# A fitted model's guesses for possibly hypothetical materials

* In2O3-WO3-Al2O3 glass (18.2 mol% WO3 and 7.3 mol% Al2O3, balance In2O3): ML-r²SCAN with HSE06's shift (remark: a learned potential made the glass; this method failed a lab check) predicted optical band gap (Tauc) 2.9 eV
* amorphous Hf35Cr33Zn18W14 oxide: ML-r²SCAN with HSE06's shift (remark: a learned potential made the glass; this method failed a lab check) predicted optical band gap (Tauc) 3.9 eV
* SrO-ZrO2-Ta2O5-Al2O3 glass (30.7 mol% ZrO2, 13.5 mol% Ta2O5 and 9.2 mol% Al2O3, balance SrO): ML-r²SCAN with HSE06's shift (remark: a learned potential made the glass; this method failed a lab check) predicted optical band gap (Tauc) 5.2 eV
* amorphous Zr52Ti48 oxide: ML-r²SCAN with HSE06's shift (remark: a learned potential made the glass; this method failed a lab check) predicted optical band gap (Tauc) 4.2 eV
* Al2O3-Ta2O5 glass (29 mol% Ta2O5, balance Al2O3): ML-r²SCAN with HSE06's shift (remark: a learned potential made the glass; this method failed a lab check) predicted optical band gap (Tauc) 5.0 eV
* Se39B32Si29 glass: ML-r²SCAN with HSE06's shift (remark: a learned potential made the glass; this method failed a lab check) predicted optical band gap (Tauc) 1.9 eV
* GeO2-Ta2O5-WO3 glass (25.8 mol% Ta2O5 and 21.4 mol% WO3, balance GeO2): ML-r²SCAN with HSE06's shift (remark: a learned potential made the glass; this method failed a lab check) predicted optical band gap (Tauc) 4.5 eV
* Si0.52Al0.48O0.99N0.51 glass: ML-r²SCAN with HSE06's shift (remark: a learned potential made the glass; this method failed a lab check) predicted optical band gap (Tauc) 5.3 eV
* HfO2-SiO2-Y2O3-Al2O3 glass (40.9 mol% SiO2, 10.2 mol% Y2O3 and 3.4 mol% Al2O3, balance HfO2): ML-r²SCAN with HSE06's shift (remark: a learned potential made the glass; this method failed a lab check) predicted optical band gap (Tauc) 5.9 eV
* amorphous As11Ge8Nb81: ML-r²SCAN with HSE06's shift (remark: a learned potential made the glass; this method failed a lab check) predicted optical band gap (Tauc) 2.8 eV
* Ga2O3-SiO2-P2O5-MgO glass (25.6 mol% SiO2, 14.4 mol% MgO and 7.2 mol% P2O5, balance Ga2O3): ML-r²SCAN with HSE06's shift (remark: a learned potential made the glass; this method failed a lab check) predicted optical band gap (Tauc) 4.1 eV
* S44In42Si14 glass: ML-r²SCAN with HSE06's shift (remark: a learned potential made the glass; this method failed a lab check) predicted optical band gap (Tauc) 0.9 eV
* amorphous Cu60Pb40 oxide: ML-r²SCAN with HSE06's shift (remark: a learned potential made the glass; this method failed a lab check) predicted optical band gap (Tauc) 2.8 eV
* amorphous Sb23Ge17Se60: ML-r²SCAN with HSE06's shift (remark: a learned potential made the glass; this method failed a lab check) predicted optical band gap (Tauc) 1.4 eV
* amorphous Ni90Ge10 oxide: ML-r²SCAN with HSE06's shift (remark: a learned potential made the glass; this method failed a lab check) predicted optical band gap (Tauc) 3.8 eV
* SnO2-SiO2-Al2O3 glass (37.4 mol% SiO2 and 7 mol% Al2O3, balance SnO2): ML-r²SCAN with HSE06's shift (remark: a learned potential made the glass; this method failed a lab check) predicted optical band gap (Tauc) 3.3 eV